# Predictions of a model fitted to DFT for possibly hypothetical materials (not simulated directly)

Compound; Space group; System; Theory; Remark; Result
ZrN₃; #63; neutral V_N, N-rich; ML-DFT (r2SCAN); -; formation energy -0.1 eV
bcc tantalum metal; -; isolated Ti impurity; ML-DFT (r2SCAN); -; heat of solution with respect to the pure elemental solute 0.3 eV
amorphous Al80Ge10B10 oxide; -; -; ML-r2SCAN+rVV10; a learned potential made the glass; mass density (ρ) 3.3 g/cm³
CdKBrCl₄; #62; -; ML-HSEsol; without LO-TO splitting; top zone-centre optical mode 306 cm^-1
SiGe(110)–La₅Si₃ interface; -; -; ML-DFT (r2SCAN); -; interfacial energy per unit area (γ_int) -0.2 J/m^2
Pt₄Ga₆Mn₂ScY (210) surface; #123; -; ML-DFT (PBEsol); -; electron work function 4.2 eV
Zn₄SrS₅; #156; Al_Zn, in the growth environment that most promotes this defect; ML-r2SCAN with HSE06 band edges; further charges may be stable; formation energy with the Fermi level at midgap -0.4 eV
Rb2CdZnF6; P-1; -; ML-r2SCAN+U; -; effective hole mass 1.5 m0
amorphous As52Al28Sr20 oxide; -; -; ML-DFT (r2SCAN); a learned potential made the glass; ΔE_f -2.5 eV atom⁻¹
amorphous Si₂₂.₉Hf₅.₄Ti₃B₂.₄O₆₆.₃; -; -; ML-r2SCAN+rVV10; a learned potential made the glass; mass density (ρ) 3.3 g/cm³
Si₀.₅₆₂₅Ge₀.₄₀₆₂₅Sn₀.₀₃₁₂₅/Si₁₋ₓGeₓ (x = 0.9375) on Si₀.₇₅Ge₀.₂₅(001); -; -; ML-HSE06 + spin-orbit coupling; this method failed a lab check; VBM of the first layer relative to the second layer -0.5 eV
ZnNa₂GeSe₄; #82; -; ML-DFT (r2SCAN); -; isotope-pure κ_ph at T = 300 K, averaged over directions (BTE, r2SCAN) 0.8 W/m-K
Ga₇Zr₆; #166; -; ML-DFT (r2SCAN); -; plasma frequency ω_p 2.6 eV
Ti3Ir; Pm-3n; Ir and Ti on each other's sites, charge: 0; ML-DFT (r2SCAN); -; E_f (close antisite pair) 1.2 eV
InₓGa₁₋ₓAs (x = 0.875)/InₓGa₁₋ₓSb (x = 0.5) on GaSb(001); -; -; ML-HSE06 + spin-orbit coupling; this method failed a lab check; VBM of the first layer relative to the second layer -0.7 eV
amorphous germanium-tellurium-selenium (46 at.% Ge, 8 at.% Te and 46 at.% Se); -; -; an ML model of a learned potential; -; mass density (ρ) 4.7 g/cm³
cesium hydride (100) (Fm3̄m)/barium selenide (100) (Fm3̄m); -; -; ML-r2SCAN+rVV10 with HSE06 band edges; -; VBM of the film relative to the substrate -0.3 eV
1L-ZrNCl/rhodium ditelluride; -; -; ML-r2SCAN+rVV10 with HSE06 band edges; this method failed a lab check; barrier height Φ_Bn 0.5 eV
aluminum nitride (0001̄)–La₂Sb interface; -; -; ML-r2SCAN with HSE06 band edges; this method failed a lab check; barrier height Φ_Bn 2.7 eV
amorphous Nb oxynitride with 80% N; -; -; ML-r2SCAN+rVV10; a learned potential made the glass; modulus of elasticity in tension 140 GPa
Fm-3m KF(100) on P42/mnm SnO2(110); -; -; ML-r2SCAN+rVV10 with HSE06 band edges; -; VBM of the film relative to the substrate -1.3 eV
ZnPb3S4; Fm-3m; (111) surface; ML-DFT (r2SCAN); -; VBM depth below vacuum 4.4 eV
cadmium metavanadate; #12; Rh_V, in the growth environment that most promotes this defect; ML-r2SCAN with HSE06 band edges; further charges may be stable; formation energy with the Fermi level at midgap 2.5 eV
Ca4Nb4O13(O2); P21; (001) surface; ML-DFT (r2SCAN); -; VBM depth below vacuum 6.1 eV